Formula, Functional, Remark, Result
interface of β-Al0.5In0.5GaO3 with β-Al0.75Ga1.25O3 grown on β-Al0.25Ga1.75O3(010), an ML model of a dielectric-dependent hybrid with spin–orbit coupling, this method failed a lab check, conduction band step from β-Al0.5In0.5GaO3 to β-Al0.75Ga1.25O3 0.9 eV
interface of PbTiO3 with RbSbO3 grown on SrZrO3(001), an ML model of a dielectric-dependent hybrid with spin–orbit coupling, this method failed a lab check, conduction band step from PbTiO3 to RbSbO3 -2.2 eV
interface of PbHfO3 with Ba0.5Pb0.5TiO3 grown on SrTiO3(001), an ML model of a dielectric-dependent hybrid with spin–orbit coupling, this method failed a lab check, conduction band step from PbHfO3 to Ba0.5Pb0.5TiO3 -0.5 eV
interface of PbZrO3 with LaScO3 grown on AgTaO3(001), an ML model of a dielectric-dependent hybrid with spin–orbit coupling, this method failed a lab check, conduction band step from PbZrO3 to LaScO3 2.1 eV
interface of K0.5Ag0.5NbO3 with SrZrO3 grown on BaTiO3(001), an ML model of a dielectric-dependent hybrid with spin–orbit coupling, this method failed a lab check, conduction band step from K0.5Ag0.5NbO3 to SrZrO3 2.4 eV
interface of SrHfO3 with KTaO3 grown on SrZr0.75Sn0.25O3(001), an ML model of a dielectric-dependent hybrid with spin–orbit coupling, this method failed a lab check, conduction band step from SrHfO3 to KTaO3 -2.3 eV
interface of β-Al1.5Ga0.5O3 with β-Al0.75Ga1.25O3 grown on β-Al0.5In0.25Ga1.25O3(010), an ML model of a dielectric-dependent hybrid with spin–orbit coupling, this method failed a lab check, conduction band step from β-Al1.5Ga0.5O3 to β-Al0.75Ga1.25O3 -0.7 eV
interface of PbSnO3 with Ba0.5Pb0.5HfO3 grown on PrScO3(001), an ML model of a dielectric-dependent hybrid with spin–orbit coupling, this method failed a lab check, conduction band step from PbSnO3 to Ba0.5Pb0.5HfO3 1.0 eV